Machine-learning estimates for materials that may not exist.

Compound  Symmetry  Case  Functional  Remark  Ionization potential (IP) [eV]
monoclinic SmRb3P2S8 (001) surface  No. 4  from the bulk band edges  ML-HSE06  4f levels left out  5.07